Surrogate-model predictions

With ML-estimated r2SCAN+rVV10, we obtain for TiO₂ (101) (I4₁/amd) deposited on CaSnF₆ (011̄2) an ideal work of separation of 0.66 J/m^2.